Machine-learning estimates, not calculations

formula	symmetry	case	theory	remark	result
zinc-blende ZnTe	-	W_i diffusion, net charge 0	surrogate DFT-r2SCAN	-	migration barrier 1.13 eV
quartz (SiO2)	P3_221	S atom occupying an O lattice site next to a Sc atom occupying a Si lattice site	surrogate DFT-HSE06	shallow levels aren't counted	trap level Et − Ev (+4/+3) 0.11 eV
m-HfO2	-	vacant O site next to the Co interstitial	estimated DFT-HSE06	shallow levels aren't counted	trap level Et − Ev (+5/+4) 0.88 eV
m-ZrO2	-	C atom occupying a Zr lattice site next to a Ga atom occupying a Zr lattice site	ML-predicted DFT-HSE06	-	association energy for Fermi energy at the conduction band edge (> 0 is attractive) -0.04 eV
hexagonal La2O3	-	In atom occupying a La lattice site next to a Se atom occupying an O lattice site	surrogate DFT-HSE06	-	association energy for In_La^{×} + Se_O^{×} -> (In_La–Se_O)^{×} (> 0 is attractive) 0.96 eV
MgO	Fm-3m	P atom occupying an O lattice site next to a vacant O site	ML-estimated DFT-HSE06	-	association energy for P_O′ + Va_O^{•} -> (P_O–Va_O)^{×} (> 0 is attractive) 1.04 eV
β-Ga2O3	C2/m	Cd atom occupying a Ga lattice site next to a W atom occupying a Ga lattice site	estimated DFT-HSE06	shallow levels aren't counted	trap depth Ec − Et (+1/0) 1.37 eV
zinc-blende ZnSe	F-43m	Ag atom occupying a Zn lattice site next to a Mo atom occupying a Zn lattice site	ML-estimated DFT-HSE06	-	association energy for Ag_Zn′ + Mo_Zn^{×} -> (Ag_Zn–Mo_Zn)′ (> 0 is attractive) 0.15 eV
ZB GaAs	-	C atom occupying an As lattice site next to a Li atom occupying a Ga lattice site	surrogate DFT-HSE06	-	association energy for C_As′ + Li_Ga′′ -> (C_As–Li_Ga)′′′ (> 0 is attractive) -0.72 eV
diamond cubic Si	Fd-3m	Co interstitial next to the H interstitial	ML-DFT-HSE06	-	association energy for Co_i^{•} + H_i′ -> (Co_i–H_i)^{×} (> 0 is attractive) 1.27 eV
w-AlN	-	Zn atom occupying an Al lattice site next to the O interstitial	ML-DFT-HSE06	-	association energy for Zn_Al′ + O_i′′ -> (Zn_Al–O_i)′′′ (> 0 is attractive) -0.91 eV
rutile SnO2	-	La atom occupying a Sn lattice site next to a Zr atom occupying a Sn lattice site	ML-estimated DFT-HSE06	shallow levels aren't counted	trap level Et − Ev (0/-1) 0.91 eV